Estimates for ideal, clean interfaces

surrogate r2SCAN+rVV10 run on MoSi₂(110) deposited on YRh₂(111) finished: work of separation = 3.5 J/m²
surrogate r2SCAN+rVV10 run on NiB(110) deposited on CuBr(110) (remark: this method failed a lab check: work of separation) finished: work of separation = 1.5 J/m²